Learned estimates of DFT results for materials that may not exist (not simulated directly).

ML-r²SCAN+rVV10 predicts that monoclinic BaSrYGeN (P2<sub>1</sub>/m) has an elastic constant (C66) of 27.4 GPa.
ML-DFT-r2SCAN predicts that Ba2Ga3Si (Fmmm) has an elastic constant (C66) of 36.8 GPa.
ML-DFT-r2SCAN predicts that orthorhombic CaRu<sub>2</sub>B<sub>2</sub> (Fddd) has an elastic constant (C66) of 61.9 GPa.
ML-DFT-r2SCAN predicts that ZrCoPdP2 (I-4m2) has an elastic constant (C66) of 76.3 GPa.
ML-r²SCAN+U predicts that Ca3Co2Ni3Au2O12 (C2/c) has an elastic constant (C66) of 50.4 GPa.
ML-r²SCAN+rVV10 gives monoclinic Al<sub>2</sub>SbP (Cm) an elastic constant (C66) of 33.7 GPa.
ML-DFT-r2SCAN gives orthorhombic Nb<sub>4</sub>Fe<sub>2</sub>Si<sub>5</sub> (Ibam) an elastic constant (C66) of 127.2 GPa.
ML-DFT-r2SCAN predicts that Ti8AuAl2 (C2/m) has an elastic constant (C66) of 71.1 GPa.
ML-DFT-r2SCAN gives orthorhombic ScPd<sub>2</sub>Pt (Pmmn) an elastic constant (C66) of 59.3 GPa.
ML-DFT-r2SCAN predicts that Sc3TaMo4 (Pc) has an elastic constant (C66) of 49.3 GPa.
ML-r²SCAN+U and HSE06 gives orthorhombic MgVO<sub>3</sub> (Aea2) an elastic constant (C66) of 60.7 GPa.
ML-DFT-r2SCAN gives orthorhombic Sr<sub>2</sub>PtSi<sub>3</sub> (Fmmm) an elastic constant (C66) of 35.2 GPa.
ML-DFT-r2SCAN gives Nb2TaCuAs2O2 (P-4m2) an elastic constant (C66) of 86.8 GPa.
ML-DFT-r2SCAN predicts that Y5Ca8Cu5 (Pmma) has an elastic constant (C66) of 18.6 GPa.
ML-DFT-r2SCAN gives orthorhombic Pd<sub>4</sub>GaAs (Pnma) an elastic constant (C66) of 56.6 GPa.
ML-DFT-r2SCAN predicts that orthorhombic La<sub>7</sub>Ru<sub>2</sub>Ga<sub>2</sub> (Pmmn) has an elastic constant (C66) of 18.8 GPa.
ML-DFT-r2SCAN predicts that triclinic Zr<sub>2</sub>Nb<sub>13</sub>Cu<sub>3</sub>Si<sub>12</sub> (P1) has an elastic constant (C66) of 129.1 GPa.
ML-r²SCAN+rVV10 predicts that monoclinic Sb<sub>4</sub>AsTe<sub>2</sub>Se (P2/m) has an elastic constant (C66) of 22.3 GPa.
ML-DFT-r2SCAN gives monoclinic Cd<sub>2</sub>SbAsO<sub>7</sub> (P2<sub>1</sub>/c) an elastic constant (C66) of 65.5 GPa.
ML-DFT-r2SCAN predicts that tetragonal Ni<sub>3</sub>K (I4/mmm) has an elastic constant (C66) of 36.2 GPa.
ML-DFT-r2SCAN predicts that monoclinic Ce<sub>15</sub>Ti<sub>3</sub>V<sub>2</sub>O<sub>5</sub> (Cm) has an elastic constant (C66) of 37.9 GPa.
ML-DFT-r2SCAN predicts that RhIr5B4 (C2/m) has an elastic constant (C66) of 141.2 GPa.
ML-DFT-r2SCAN predicts that tetragonal Al<sub>3</sub>Si (I4/mmm) has an elastic constant (C66) of 40.5 GPa.
ML-r²SCAN+rVV10 gives Ca5Al2Au6 (Pbam) an elastic constant (C66) of 27.2 GPa.
ML-r²SCAN+U predicts that monoclinic Zn<sub>2</sub>MnSbO<sub>6</sub> (P2<sub>1</sub>/m) has an elastic constant (C66) of 80.8 GPa.
ML-r²SCAN+rVV10 predicts that B18H20N2O4S2 (P-1) has an elastic constant (C66) of 7.6 GPa.
ML-DFT-r2SCAN gives orthorhombic Hf<sub>6</sub>Sc<sub>2</sub>SiW<sub>9</sub>Au<sub>8</sub> (Pmma) an elastic constant (C66) of 88.6 GPa.
ML-DFT-r2SCAN predicts that tetragonal Sc<sub>3</sub>RhAg<sub>2</sub> (P4/mmm) has an elastic constant (C66) of 42.2 GPa.
ML-DFT-r2SCAN predicts that tetragonal CaCoIrZn<sub>2</sub> (I-4m2) has an elastic constant (C66) of 35.0 GPa.
ML-DFT-r2SCAN predicts that monoclinic YRuGe<sub>2</sub> (P2<sub>1</sub>/m) has an elastic constant (C66) of 48.0 GPa.
ML-DFT-r2SCAN gives orthorhombic La<sub>2</sub>CuGe<sub>3</sub> (Cmcm) an elastic constant (C66) of 49.2 GPa.
ML-DFT-r2SCAN predicts that Hf6As2O (C2/m) has an elastic constant (C66) of 100.3 GPa.